In place of calculations or measurements, all entries below give a machine-learned model's estimate of what the named method would yield. Some random noise has been added.

For the interface segregation energy for interstitial Na at the plane of contact between Al<sub>0.6</sub>Hf<sub>0.4</sub>O<sub>1.7</sub> and SiGe(001) (remark: an idealized interface; a learned potential made the glass), the surrogate r2SCAN value is -2.9 eV.
For reference, the surrogate r2SCAN relaxed interfacial work of separation for Bi(0001) deposited over an amount of O equivalent to 2.43 ML on NiSi(011) (MnP type) (remark: not checked against measurements) is 0.1 J/m2.
Turning to one B atom in place of a host Si atom at the buried interface of Tl-covered SiGe(001) (remark: an idealized interface), the surrogate r2SCAN segregation energy (best interface site versus semiconductor bulk, negative values favour pile-up) amounts to -0.11 eV.
At the surrogate HSE06 level, the trapping energy (energy released when the neutral cluster binds one more neutral interstitial) for one O atom in an interstitial position trapped by a single Te3V defect in diamond-cubic Ge (#227) is about 0.9 eV.
We consider a palladium–platinum defect pair (Pd_Si–Pt_Ge) in zinc-blende SiGe (ordered arrangement of the alloy atoms), for which the surrogate HSE06 binding energy Eb for neutral pair from neutral constituents (> 0 is attractive) is 0.6 eV.
System: the TiN(001)/PtSi(011) (MnP type) interface with 3.4 atoms of C per square nanometre (remark: this method has passed no lab check, and failed one on pairs that react); functional: surrogate r2SCAN+rVV10; interfacial work of separation: about 1.60 J/m2.
Going by surrogate HSE06, the E_bind (neutral pair from neutral constituents, isolated defects minus complex) for a nearest-neighbor Zn_i–Na_i pair in diamond cubic Si should be about 0.9 eV.
Modelling In on Ga's site next to P on Sb's site in zinc-blende GaSb (F-43m) with surrogate HSE06, one finds that the complex binding energy (neutral pair from neutral constituents, energy cost of separating the pair) is 0.46 eV.
What does surrogate r2SCAN give for the relaxed separation energy per unit area of Sb(0001) on Mo-terminated Mo<sub>3</sub>Si(001) (A15 type) with a sheet density of 7.4e14 O atoms per cm² between them (remark: not checked against measurements)? 0.70 J/m2.
With surrogate HSE06, the interstitial-to-cluster binding energy for Mn at an interstitial site attached to the dopant-decorated vacancy Ga2V in diamond cubic silicon (Fd-3m) (remark: all defects neutral) is about 2.0 eV.
